Estimates from a network trained on simulations for materials that may not exist.

Calculations on ZnSnAsP in Pc with ML-GW (G0W0@r2SCAN) yield an estimated band gap of 1.2 eV.
Calculations on Ru<sub>2</sub>CuAl in P4/mmm with ML-DFT (r2SCAN) yield a shear modulus of 95 GPa.
With ML-DFT (r2SCAN), we obtain for β-Ga<sub>2</sub>O<sub>3</sub> (001) contacted by LaRh<sub>2</sub> an interface energy of -1.3 J/m².
Calculations on Rb<sub>2</sub>CoV<sub>2</sub>O<sub>7</sub> in P-42<sub>1</sub>m with ML-r2SCAN+U (remark: without LO-TO splitting) yield a highest zone-center phonon frequency of 954 cm⁻¹.